Estimates for ideal, clean interfaces

Formula & Method & Remark & Result \\
\hline
monoclinic Nb$_2$Se$_3$(10$\bar{1}$)/cubic CoGa(110) stack & surrogate r2SCAN+rVV10 & - & work of separation per unit area 1.03 J/m² \\
rhombohedral CaMgC$_2$O$_6$(21$\bar{3}$4)/orthorhombic Sn$_2$S$_3$(001) stack & surrogate r2SCAN+rVV10 & - & work of separation per unit area 0.31 J/m² \\
Sr(001)/rock salt-type NbC(110) interface & surrogate r2SCAN+rVV10 & this method has passed no lab check, and failed one on pairs that react & interface separation energy 2.42 J/m² \\
P-6m2 ZrTe(10-10) on P63/mmc LaSeF(10-14) & surrogate r2SCAN+rVV10 & this method failed a lab check: work of separation & work of separation per unit area 0.38 J/m² \\
P21/m ZrS3(001) on F-43m GaN(110) & surrogate r2SCAN+rVV10 & - & work of separation per unit area 0.34 J/m² \\
hexagonal MnSb(10$\bar{1}$0)/tetragonal Pd$_4$Se(100) stack & surrogate r2SCAN+rVV10 & - & work of separation per unit area 2.71 J/m² \\
face-centered cubic Pt(100)/tetragonal ZnGa$_2$Se$_4$(001) stack & surrogate r2SCAN+rVV10 & this method failed a lab check: work of separation & work of separation per unit area 2.54 J/m² \\
cubic CoSi$_2$(111)/hexagonal SrAgP(10$\bar{1}$2) stack & surrogate r2SCAN+rVV10 & this method failed a lab check: work of separation & work of separation per unit area 1.61 J/m² \\